Values estimated by a neural network for possibly hypothetical materials:

With ML-r²SCAN+rVV10, we obtain for a neutral Te monovacancy (V_Te) in Al2In2FrSb3Te2 in P-4m2 a vacancy-induced change in total magnetic moment of 0.002 Bohr magnetons.
Calculations on KNi(SO4)F in Pna21 with ML-r²SCAN+U yield a splitting between the top valence band and the next same-spin band of 0.002 eV.
With ML-r2SCAN, we obtain for WNi4Pt3 intermetallic in C2/m a bulk-to-shear modulus ratio of 2.53.
With ML-r2SCAN, we obtain for titanium copper tin germanide (Ti8Cu12Sn7Ge) in R3m a N(E_F) with SOC of 0.304 per eV per atom.